| Compound | Space group | Case | Theory | Remark | Result |
|---|---|---|---|---|---|
| orthorhombic W3VO6 | Cmc2_1 | - | ML-r2SCAN+U | - | bulk over shear modulus 2.2 |
| tetragonal Sc2PtZn | P4/mmm | - | ML-r2SCAN | - | cohesive energy 4.7 eV/atom |
| orthorhombic PbB2O4 | Cccm | at 300 K | ML-r2SCAN | - | median lifetime (heat carriers) 1.8 ps |
| NaVSe2 | P21/m | - | ML-r2SCAN+rVV10 and r2SCAN | - | strongest infrared line's intensity 315 km/mol |
| trigonal Hf2Ni3CuIn2 | P3m1 | - | ML-r2SCAN | - | permittivity at 633 nm (ε1) 8 |
| rhombohedral Mg2ScTaO6 | R3 | - | ML-r2SCAN | - | strongest infrared line's intensity 1984 km/mol |
| tetragonal Sn2VO3 | I4/mmm | - | ML-HSE06 | - | magnetisation 0.00 T |
| tetragonal Ba2GeSb4Te10 | P4_2/mbc | - | ML-r2SCAN+rVV10 and r2SCAN | - | mean longitudinal polar phonon 14 meV |
| orthorhombic In3Mn2Ga9 | Immm | - | ML-r2SCAN | - | daylight through a 10 nm film 11 % |
| orthorhombic ScO | Cmcm | - | ML-r2SCAN+rVV10 | - | density 3.8 g/cm³ |
| monoclinic KTlBeCl4 | P2_1/m | - | ML-r2SCAN+rVV10 shifted to the HSE06 gap | - | birefringence at 589 nm 0.03 |
| Sb3AsSe2 | P31c | - | ML-r2SCAN+rVV10 | - | states at the Fermi level 0.049 per eV per atom |
| monoclinic C10H7N5O2 | Cc | at 300 K | ML-r2SCAN+rVV10 | - | four phonon percent of heat carrying phonons scattering 19 |
| CdZnSeS | Pca21 | - | ML-r2SCAN | - | hole Frohlich coupling 1.1 |
| triclinic ScTi3Al12 | P-1 | - | ML-r2SCAN | - | mean interband ε2 from 800 to 2500 nm 37 |
| tetragonal Sr2Ge8H18Se7 | P4_32_12 | - | ML-r2SCAN+rVV10 | - | hole mass (in the ab plane) 3 m_e |
| Ti2AlC(0001) [P6_3/mmc]/indium nitride (10-10) [P6_3mc] contact | - | - | ML-r2SCAN+rVV10 with HSE06 band edges | this method failed a lab check | hole barrier 1.4 eV |
| LuCo2 | P63/mmc | - | ML-r2SCAN | - | Poisson ratio 0.40 |
| monoclinic Mn3Mo5Os2C10 | Pm | - | ML-r2SCAN | - | resistivity times mean free path along best axis 17 ×10⁻¹⁶ Ω m² |
| Sr4MnO2 | Cmcm | - | ML-r2SCAN+rVV10 | - | least unscreened plasma energy over polarisations 0.8 eV |
| tetragonal P4Co | I4/mmm | - | ML-r2SCAN+rVV10 | - | lead of parallel spins over the best other order 0 meV per magnetic atom |
| triclinic AgMg3InS5 | P1 | - | ML-r2SCAN shifted to the HSE06 gap | - | onset of direct absorption at 10 per μm 4.0 eV |
| monoclinic Sr3MgW2O9 | C2 | - | ML-r2SCAN+U | - | electron density of states mass 3 m_e |
| Y2Cu4Zn5 | Immm | - | ML-r2SCAN | - | resistivity times mean free path 15 ×10⁻¹⁶ Ω m² |